Learned estimates of DFT results for materials that may not exist.

CsGaWO4Cl2 (C2/m) | ML-HSE06 | predicted band gap Eg: 4.92 eV
CuCdSiO4 (Imma) | ML-HSE06 | predicted band gap Eg: 3.56 eV
Ba3Rh2O7 (I4/mmm) | ML-HSE06 | predicted band gap Eg: 0.00 eV
AuC8H16S4I (I4) | ML-HSE06 | predicted band gap Eg: 3.48 eV
Ge2TeSe (Cm) | ML-HSE06 | predicted band gap Eg: 0.35 eV
BiGa2AlSe6 (C2/c) | ML-HSE06 | predicted band gap Eg: 2.05 eV
HgCd2BeTe4 (P21) | ML-HSE06 | predicted band gap Eg: 1.69 eV
Rb2SrMnBr6 (P-3m1) | ML-HSE06 | predicted band gap Eg: 4.71 eV
C10H14N8O4Ge2 (P21/c) | ML-HSE06 | predicted band gap Eg: 4.88 eV
AgGeO2F (P21/m) | ML-G0W0 with spin-orbit coupling | predicted band gap Eg: 3.04 eV
Rb2B2Mo3O13 (Cmce) | ML-HSE06 | predicted band gap Eg: 4.90 eV
TiRu2O7 (P21/c) | ML-HSE06 | predicted band gap Eg: 1.25 eV
Al3Zr7N11 (P31m) | ML-HSE06 | predicted band gap Eg: 0.00 eV
NaLiMg2As2 (P4/nmm) | ML-HSE06 | predicted band gap Eg: 1.96 eV
Sc2S3 (Imm2) | an ML model of an optimally tuned hybrid with spin-orbit coupling | predicted band gap Eg: 2.37 eV
K16PoSi7Se8S16 (Cm) | ML-HSE06 | predicted band gap Eg: 3.02 eV
Sr3Li4Si3Ag2Se2S10 (Cm) | ML-HSE06 | predicted band gap Eg: 3.21 eV
La2O2(CO3) (Ama2) | ML-G0W0 with spin-orbit coupling | predicted band gap Eg: 6.51 eV
GeW2S6 (C2) | ML-HSE06 | predicted band gap Eg: 1.47 eV
Mg31ZrC48 (Cm) | ML-QSGW | predicted band gap Eg: 2.25 eV
ZnRuO4 (P2/c) | ML-HSE06 | predicted band gap Eg: 1.17 eV
KLa2NbO6 (C2/m) | ML-DD-r²SCANH with spin-orbit coupling | predicted band gap Eg: 6.34 eV
CdCu2HfS4 (I222) | ML-HSE06 | predicted band gap Eg: 2.31 eV
In2NiGe6B6N16 (Pc) | ML-HSE06 | predicted band gap Eg: 2.31 eV